At the ML-DFT (r2SCAN) level, HfSc3K3S8 (R-3m) shows a mean electron mass of 0.76 m_e.